Machine-learning estimates, not calculations

crystal	space group	system	theory	remark	result
hexagonal La2O3	-	nearest-neighbor pair of a V_La vacancy and a C_O substitution	estimated HSE06	-	binding energy (positive if they attract) (C_O(0) + v_La(-3) → C_O–v_La(-3)) 0.62 eV
w-AlN	-	Mg-on-Al substitution with Cd at a site normally held by Al as its nearest neighbour	ML-HSE06	-	energy released by the reaction Cd_Al(-1) + Mg_Al(-1) → Cd_Al–Mg_Al(-2) -0.6 eV
zinc-blende CdTe	F-43m	Re on Cd's site next to interstitial Co	estimated HSE06	shallow levels aren't counted	+2/+1 level relative to the VBM 0.77 eV
α-Al2O3	-	Na on Al's site next to Zn on Al's site	ML-predicted HSE06	-	binding energy (positive if they attract) (Na_Al(0) + Zn_Al(0) → Na_Al–Zn_Al(0)) 0.68 eV
polar orthorhombic HfO2	-	nearest-neighbour configuration of Al at a site normally held by Hf and an extra Cr atom between lattice sites	surrogate HSE06	-	binding energy (positive if they attract) (Al_Hf(-1) + Cr_i(0) → Al_Hf–Cr_i(-1)) 0.6 eV
silicon	-	complex of one Mn atom in an interstitial position and Ag on the Si sublattice at nearest-neighbour separation	ML-predicted HSE06	shallow levels aren't counted	+2/+1 level, VBM-referenced 0.09 eV
SiC	-	Ru on interstitial sites [+1], 3C	estimated HSE06	-	long-range migration barrier 2.24 eV
ZrSiO4	I41/amd	sodium substituting for silicon beside magnesium in place of one zirconium atom	estimated HSE06	-	pair binding energy (Mg_Zr(-2) + Na_Si(0) → Mg_Zr–Na_Si(-2)) 1.04 eV
C	Fd-3m	first-neighbour pair formed by N on the C sublattice and Se on the C sublattice	ML-HSE06	-	binding energy associated with N_C(+1) + Se_C(+1) → N_C–Se_C(+2) 0.24 eV
zinc-blende InP	-	complex of C on the In sublattice and Ga substituting for P at nearest-neighbour separation	ML-estimated HSE06	-	binding energy (Fermi level at the valence band's top) 1.1 eV
α-quartz SiO2	-	Li_Si-Y_Si complex	ML-estimated HSE06	shallow levels aren't counted	thermodynamic charge transition level (+1/0) from the valence band 1.45 eV
HfZrO4	Pc	complex of a single Mg atom replacing Hf and the Na interstitial at nearest-neighbour separation, an ordered alloy	surrogate HSE06	-	binding energy evaluated at mid-gap 0.97 eV
zinc-blende SiGe	F-43m	Si vacancy and the Sn-on-Ge substitution on neighbouring sites, an ordered alloy	surrogate HSE06	shallow levels aren't counted	ε(0/-1) measured down from the conduction band edge 0.66 eV
monoclinic ZrO2	-	Zn in place of one Zr atom paired with a N_i interstitial	surrogate HSE06	-	pair binding energy at total charge 0 2 eV
Cu2O	Pn-3m	migration of interstitial Fe, cuprite, charge +2	ML-HSE06	-	migration barrier 0.4 eV
bixbyite Sc2O3	-	Cl_O-Hf_Sc complex	ML-estimated HSE06	-	energy lowering upon pairing, Cl_O(0) + Hf_Sc(-1) → Cl_O–Hf_Sc(-1) 0.71 eV